Surrogate-model predictions

* monoclinic ZrO2, Ga on Zr's site next to Sn on Zr's site: surrogate HSE06 binding energy (positive if they attract) (Ga_Zr(+1) + Sn_Zr(+1) → Ga_Zr–Sn_Zr(+2)) 0.29 eV
* monoclinic HfO2 (space group P21/c), strontium at a hafnium site next to interstitial cobalt: surrogate HSE06 stabilization energy of the pair in Sr_Hf(-2) + Co_i(+2) → Sr_Hf–Co_i(0) 1.3 eV
* zircon (ZrSiO4), manganese atom occupying a silicon site beside an iodine atom occupying an oxygen site: ML-HSE06 binding energy of the pair in charge state +2 0.62 eV
* Hf0.5Zr0.5O2 in hafnia's polar orthorhombic form, with Hf and Zr in alternate (001) planes, Be_Zr substitutional defect and Re occupying one Hf site side by side: ML-estimated HSE06 binding energy (positive if they attract) (Fermi level at the conduction band's bottom) -0.71 eV